compound; symmetry; theory; modulus of elasticity in shear [GPa]
Sr₂CuGeSi₂; No. 12; ML-r²SCAN+rVV10; 47.1
SrInF₅; No. 14; ML-r2SCAN; 27.4
CaIn₄S₅; No. 44; ML-r²SCAN+rVV10; 18.8
HfNi4As4; P21/m; ML-r²SCAN+rVV10; 50
PbY8In7O24; P-1; ML-r2SCAN; 66
CaLa₉HfSc₃Au₇; No. 156; ML-PBEsol; 16.1
Y₄ScAlZnRh; No. 166; ML-r2SCAN; 33.8
Dy₅Ir₂In₄; No. 55; ML-r2SCAN; 42.1
La₇Pr₂₁I₃₂; No. 225; ML-r²SCAN+rVV10; 16.0
La₆Si₂NF₃; No. 12; ML-r2SCAN; 33.0
Ta₂Cr₃Ga; No. 194; ML-r2SCAN; 108
Mg₂ScSbO₆; No. 12; ML-r2SCAN; 81
BaAg₅Ga₂; No. 71; ML-r2SCAN; 19.2
YSc₃O; No. 14; ML-r2SCAN; 41.2
Rb2MgZnF6; P4/mmm; ML-r2SCAN; 43.2
YRhPGe₂; No. 119; ML-r2SCAN; 41.3
TeAs₂PbSeO₄F₁₂; No. 143; ML-r2SCAN; 9.3
Gd2BeGeO6; P21/c; ML-r2SCAN; 101
Hf₅H₆O₄S₃; No. 15; ML-r²SCAN+rVV10; 78
Cs₁₁Sb₃O₁₃; No. 2; ML-r²SCAN+rVV10; 10.2
Al2SnBr8; C2/c; ML-r²SCAN+rVV10; 4.87
CaZrAl₃Si₃As₅N₄; No. 1; ML-r2SCAN; 43.1
Ce₆MnZn₂Fe₁₅Pd₁₅; No. 99; ML-r2SCAN; 38.7
Sc₂InC; No. 166; ML-r2SCAN; 53
Mg₅FeIr₆; No. 123; ML-r2SCAN; 91
Sn₂Mn(H₂As₂O₇)₂·2H₂O; No. 2; ML-r²SCAN+U; 20.1
Ni₂₅Ca₃₂; No. 1; ML-r²SCAN+U; 20.4
ScRh₂PdSi; No. 123; ML-r2SCAN; 66
Ca₄AgSnN₂; No. 38; ML-r2SCAN; 30.7
C₁₀F₁₀CaNO₃; No. 5; ML-r²SCAN+rVV10; 6.8
Zr₁₀GaSb₆; No. 162; ML-r2SCAN; 62
Pb₂Pt₃O₈; No. 12; ML-r2SCAN; 29.9